Formula & Functional & Remark & Estimated optical gap E$_{opt}$ from Tauc extrapolation [eV] \\
\hline
melt-quenched amorphous Hf$_{0.62}$Al$_{0.38}$O$_{0.886}$N$_{0.616}$ & ML-r2SCAN with HSE06's shift & a learned potential made the glass; this method failed a lab check & 3.68 \\
a-Ag$_{43}$Sn$_{34}$Sb$_{23}$ & ML-r2SCAN with HSE06's shift & a learned potential made the glass; this method failed a lab check & 0.83 \\
amorphous Ir68Sn32 oxynitride with 29% N & ML-r2SCAN with HSE06's shift & a learned potential made the glass; this method failed a lab check & 2.76 \\
amorphous La77Ti13Y10 oxide & ML-r2SCAN with HSE06's shift & a learned potential made the glass; this method failed a lab check & 4.69 \\
melt-quenched amorphous Si$_{32}$Te$_{42}$Se$_{26}$ & ML-r2SCAN with HSE06's shift & a learned potential made the glass; this method failed a lab check & 1.46 \\
amorphous Ni68Y16Si16 oxide & ML-r2SCAN with HSE06's shift & a learned potential made the glass; this method failed a lab check & 4.38 \\
amorphous As29In4Se67 & ML-r2SCAN with HSE06's shift & a learned potential made the glass; this method failed a lab check & 1.52 \\
melt-quenched amorphous (GeO$_{2}$)$_{0.81}$(Al$_{2}$O$_{3}$)$_{0.19}$ & ML-r2SCAN with HSE06's shift & a learned potential made the glass; this method failed a lab check & 4.53 \\
amorphous Ti53Ge31W16 oxide & ML-r2SCAN with HSE06's shift & a learned potential made the glass; this method failed a lab check & 4.18 \\
melt-quenched amorphous (B$_{2}$O$_{3}$)$_{0.653}$(SiO$_{2}$)$_{0.215}$(HfO$_{2}$)$_{0.132}$ & ML-r2SCAN with HSE06's shift & a learned potential made the glass; this method failed a lab check & 6.97 \\
amorphous Sb87Si13 oxide & ML-r2SCAN with HSE06's shift & a learned potential made the glass; this method failed a lab check & 3.16 \\
melt-quenched amorphous (Al$_{2}$O$_{3}$)$_{0.553}$(SiO$_{2}$)$_{0.374}$(La$_{2}$O$_{3}$)$_{0.073}$ & ML-r2SCAN with HSE06's shift & a learned potential made the glass; this method failed a lab check & 6.49 \\
melt-quenched amorphous (SiO$_{2}$)$_{0.844}$(Y$_{2}$O$_{3}$)$_{0.104}$(B$_{2}$O$_{3}$)$_{0.052}$ & ML-r2SCAN with HSE06's shift & a learned potential made the glass; this method failed a lab check & 6.71 \\
melt-quenched amorphous Si$_{19}$Te$_{23}$Se$_{58}$ & ML-r2SCAN with HSE06's shift & a learned potential made the glass; this method failed a lab check & 1.22 \\
amorphous Ge19Te60Se21 & ML-r2SCAN with HSE06's shift & a learned potential made the glass; this method failed a lab check & 0.78 \\
melt-quenched amorphous (GeO$_{2}$)$_{0.682}$(Nb$_{2}$O$_{5}$)$_{0.136}$(SiO$_{2}$)$_{0.182}$ & ML-r2SCAN with HSE06's shift & a learned potential made the glass; this method failed a lab check & 4.90 \\
amorphous Al42Mo38Zr20 oxide & ML-r2SCAN with HSE06's shift & a learned potential made the glass; this method failed a lab check & 4.09 \\
melt-quenched amorphous (SiO$_{2}$)$_{0.741}$(GeO$_{2}$)$_{0.201}$(P$_{2}$O$_{5}$)$_{0.058}$ & ML-r2SCAN with HSE06's shift & a learned potential made the glass; this method failed a lab check & 6.11 \\
amorphous Ge31Sr10Se59 & ML-r2SCAN with HSE06's shift & a learned potential made the glass; this method failed a lab check & 1.65 \\
melt-quenched amorphous (HfO$_{2}$)$_{0.69}$(TiO$_{2}$)$_{0.31}$ & ML-r2SCAN with HSE06's shift & a learned potential made the glass; this method failed a lab check & 4.28 \\
amorphous Zn23Te67Se10 & ML-r2SCAN with HSE06's shift & a learned potential made the glass; this method failed a lab check & 0.75 \\
melt-quenched amorphous (Al$_{2}$O$_{3}$)$_{0.438}$(La$_{2}$O$_{3}$)$_{0.314}$(Y$_{2}$O$_{3}$)$_{0.152}$(HfO$_{2}$)$_{0.095}$ & ML-r2SCAN with HSE06's shift & a learned potential made the glass; this method failed a lab check & 5.72 \\
melt-quenched amorphous (TiO$_{2}$)$_{0.864}$(Nb$_{2}$O$_{5}$)$_{0.114}$(La$_{2}$O$_{3}$)$_{0.023}$ & ML-r2SCAN with HSE06's shift & a learned potential made the glass; this method failed a lab check & 4.05 \\
amorphous Ge11Se42Te47 & ML-r2SCAN with HSE06's shift & a learned potential made the glass; this method failed a lab check & 0.84 \\